{"formula": "amorphous SiO2/HfO2 with an oxide layer of 75% Th and 25% Hg", "xc": "ML-r2SCAN", "remark": "a learned potential made the glass; this method failed a lab check; the HfO2 is largely crystalline", "threshold shift [V]": -0.60}
{"formula": "amorphous SiO2/HfO2 with a mixed-oxide dipole layer (75% U, 25% Nb)", "xc": "ML-r2SCAN", "remark": "a learned potential made the glass; this method failed a lab check; the HfO2 is largely crystalline", "threshold shift [V]": -0.25}
{"formula": "amorphous SiO2/HfO2 with a mixed-oxide dipole layer (75% Na, 25% Nd)", "xc": "ML-r2SCAN", "remark": "a learned potential made the glass; this method failed a lab check; the HfO2 is largely crystalline", "threshold shift [V]": -1.38}
{"formula": "amorphous SiO2/HfO2 with a mixed-oxide dipole layer (75% Be, 25% Ta)", "xc": "ML-r2SCAN", "remark": "a learned potential made the glass; this method failed a lab check; the HfO2 is largely crystalline", "threshold shift [V]": 0.10}
{"formula": "amorphous SiO2/HfO2 with an oxide layer of 75% Gd and 25% Ag", "xc": "ML-r2SCAN", "remark": "a learned potential made the glass; this method failed a lab check; the HfO2 is largely crystalline", "threshold shift [V]": -0.72}
{"formula": "amorphous SiO2/HfO2 with a mixed-oxide dipole layer (75% Sr, 25% Al)", "xc": "ML-r2SCAN", "remark": "a learned potential made the glass; this method failed a lab check; the HfO2 is largely crystalline", "threshold shift [V]": -0.89}
{"formula": "amorphous SiO2/HfO2 stack with an oxide layer whose cations are 50% aluminum and 50% tin at a combined areal density of 3.6×10¹⁴ cm⁻²", "xc": "ML-r2SCAN", "remark": "a learned potential made the glass; this method failed a lab check; the HfO2 is largely crystalline", "threshold shift [V]": 0.05}
{"formula": "amorphous SiO2/HfO2 with a mixed-oxide dipole layer (50% B, 50% Bi)", "xc": "ML-r2SCAN", "remark": "a learned potential made the glass; this method failed a lab check; the HfO2 is largely crystalline", "threshold shift [V]": -0.60}
{"formula": "ThO_x-inserted amorphous SiO2/HfO2 at a cation dose of 3.6×10¹⁴ cm⁻²", "xc": "ML-r2SCAN", "remark": "a learned potential made the glass; this method failed a lab check; the HfO2 is largely crystalline", "threshold shift [V]": -0.41}
{"formula": "amorphous SiO2/HfO2 with an oxide layer of 75% Lu and 25% Pr", "xc": "ML-r2SCAN", "remark": "a learned potential made the glass; this method failed a lab check; the HfO2 is largely crystalline", "threshold shift [V]": -0.34}
{"formula": "amorphous SiO2/HfO2 with an oxide layer of 50% Pr and 50% Ge", "xc": "ML-r2SCAN", "remark": "a learned potential made the glass; this method failed a lab check; the HfO2 is largely crystalline", "threshold shift [V]": -0.34}
{"formula": "amorphous SiO2/HfO2 with a mixed-oxide dipole layer (50% Ce, 50% Te)", "xc": "ML-r2SCAN", "remark": "a learned potential made the glass; this method failed a lab check; the HfO2 is largely crystalline", "threshold shift [V]": -0.63}
{"formula": "amorphous SiO2/HfO2 stack with a layer of silver oxide", "xc": "ML-r2SCAN", "remark": "a learned potential made the glass; this method failed a lab check; the HfO2 is largely crystalline", "threshold shift [V]": -0.95}
{"formula": "BO_x-inserted amorphous SiO2/HfO2 at a cation dose of 3.6×10¹⁴ cm⁻²", "xc": "ML-r2SCAN", "remark": "a learned potential made the glass; this method failed a lab check; the HfO2 is largely crystalline", "threshold shift [V]": -0.14}
{"formula": "amorphous SiO2/HfO2 with an oxide layer of 50% Ba and 50% In, at 3.6×10¹⁴ cations/cm²", "xc": "ML-r2SCAN", "remark": "a learned potential made the glass; this method failed a lab check; the HfO2 is largely crystalline", "threshold shift [V]": -0.91}
{"formula": "amorphous SiO2/HfO2 with a mixed-oxide dipole layer (50% Ac, 50% Th)", "xc": "ML-r2SCAN", "remark": "a learned potential made the glass; this method failed a lab check; the HfO2 is largely crystalline", "threshold shift [V]": -0.51}